Calculated results with some random noise added

Compound, Case, Functional, Transition level ε(1+/0) measured from the VBM [eV]
beta-silicon nitride, C_N–Ti_Si center, approximate hybrid DFT (HSE06), 1.2
hexagonal boron nitride, B_N–Si_B center, approximate hybrid DFT (HSE06), 2.68